Calculated results with some random noise added

C on Ga's site next to interstitial N in wurtzite GaN (P63mc) was studied in approximate HSE06, where its binding energy (positive if they attract) (between neutral defects) equals 4.02 eV.
A single Se atom replacing Si next to the Sb_Si substitutional defect in silicon was studied in approximate HSE06, where its binding energy of the pair in charge state +1 equals 0.53 eV.
The nearest-neighbour pair of a single Y atom replacing Al and B on the Al sublattice in wurtzite AlN (P63mc) was studied in approximate HSE06, where its energy released by the reaction B_Al(0) + Y_Al(0) → B_Al–Y_Al(0) equals 0.34 eV.
Within approximate HSE06, Ti substituting for Mg in the first coordination shell of the Sc-on-Mg substitution in MgO (Fm-3m) is found to have an energy gain upon Sc_Mg(0) + Ti_Mg(0) → Sc_Mg–Ti_Mg(0) of 1.04 eV.
Substitutional Sc on the Si sublattice beside Ga at a Si site in 4H-SiC was studied in approximate HSE06, where its binding energy, neutral complex from neutral partners equals 0.68 eV.
Within approximate HSE06, one Lu atom in place of a host Hf atom with an interstitial Cu atom as its nearest neighbour in monoclinic HfO2 is found to have a binding energy (positive if they attract) (Lu_Hf(-1) + Cu_i(+2) → Lu_Hf–Cu_i(+1)) of 0.48 eV.
Within approximate HSE06, tungsten at a molybdenum site beside carbon substituting for sulfur in 2H-MoS2 (P63/mmc) is found to have a binding energy associated with C_S(0) + W_Mo(0) → C_S–W_Mo(0) of -0.13 eV.
Within approximate HSE06, a complex of one F atom in place of a host O atom and Ge at a site normally held by Al at nearest-neighbour separation in α-Al2O3 (remark: some electrons of F_O–Ge_Al(-3) may be the host's own) is found to have an association energy for F_O(-1) + Ge_Al(-2) → F_O–Ge_Al(-3) of 2.61 eV.
Substitutional aluminum on the silicon sublattice paired with nitrogen in place of one oxygen atom in alpha-quartz SiO2 (P3221) was studied in approximate HSE06, where its binding energy (positive if they attract) (Al_Si(0) + N_O(+1) → Al_Si–N_O(+1)) equals 1.83 eV.
A N_O substitution next to Sr substituting for Hf in Hf0.5Zr0.5O2 in hafnia's polar orthorhombic form, with Hf and Zr in alternate (001) planes was studied in approximate HSE06 (remark: the host may rearrange around N_O–Sr_Hf(+3)), where its stabilization energy of the pair in N_O(+3) + Sr_Hf(0) → N_O–Sr_Hf(+3) equals 1.74 eV.
Within approximate HSE06, substitutional C on the O sublattice paired with a F atom occupying an O site in monoclinic Ga2O3 (remark: C_O–F_O(+6) may not be converged; C_O(+5) may not be converged) is found to have a binding energy (positive if they attract) (C_O(+5) + F_O(+1) → C_O–F_O(+6)) of -0.98 eV.
Within approximate HSE06, the Mo_In-Sn_In complex in bixbyite In2O3 (Ia-3) is found to have a complex binding energy for total charge +2 of -0.6 eV.
Ge on Zr's site next to a vacancy of Zr in baddeleyite (ZrO2) was studied in approximate HSE06 (remark: Ge_Zr–v_Zr(-6) may not be converged; v_Zr can rearrange into a lower defect), where its pair binding energy (Ge_Zr(-2) + v_Zr(-4) → Ge_Zr–v_Zr(-6)) equals -0.89 eV.
Within approximate HSE06, a nearest-neighbor pair of a F atom at an interstitial site and a Ca vacancy in alpha-CaF2 (remark: v_Ca–F_i(-3) may not be converged) is found to have an equilibrium binding energy at the conduction band's bottom of -0.92 eV.
Within approximate HSE06, the N_O-Y_La pair in A-La2O3 is found to have a neutral-state association energy of -0.15 eV.
A Si_Y substitution paired with a vacant O site in cubic Y2O3 was studied in approximate HSE06, where its pair binding energy at total charge +1 equals 0.62 eV.
The oxygen vacancy paired with interstitial hydrogen in rutile GeO2 was studied in approximate HSE06 (remark: the atom fills the vacancy), where its binding energy (attraction positive) for v_O(0) + H_i(+1) → v_O–H_i(+1) equals 1.8 eV.
The C_N-C_Si pair in β-Si3N4 was studied in approximate HSE06, where its binding energy (positive if they attract) (C_N(+1) + C_Si(0) → C_N–C_Si(+1)) equals 0.7 eV.
O on As's site next to O on As's site in zinc-blende GaAs (F-43m) was studied in approximate HSE06 (remark: the host may rearrange around O_As–O_As(0); the host may rearrange around O_As(-1)), where its binding energy (positive if they attract) (O_As(-1) + O_As(+1) → O_As–O_As(0)) equals 1.14 eV.
A phosphorus atom occupying a tellurium site next to a H_i interstitial in zinc-blende CdTe was studied in approximate HSE06, where its complex binding energy with E_F at the conduction band's bottom equals 0.86 eV.